Values estimated by a neural network for known or invented materials:

When Cu$_{3}$Au$_{3}$Ge$_{2}$ (No. 47) is calculated with ML-r²SCAN, the elastic stiffness constant C$_{66}$ is 25 GPa.

When MgNiRu$_{4}$Ga$_{2}$ (No. 166) is calculated with ML-r²SCAN, the elastic stiffness constant C$_{13}$ is 124 GPa.

When Mn$_{3}$(NO$_{4}$)$_{2}$ (No. 14) is calculated with ML-r2SCAN+U and HSE06, the α$_{el}$ is 16 Å³ per formula unit.

We ran ML-r2SCAN+U on Cs$_{6}$Rb$_{3}$Nb$_{2}$VF$_{18}$ (No. 65) and found that its valence-band density-of-states effective mass is 20 m_0.